Estimated by a model fitted to DFT

LaBi(100) [Fm-3m]/Co2FeAl(111) [Fm-3m] junction; estimated r²SCAN+rVV10; interfacial work of separation 2.29 J m-2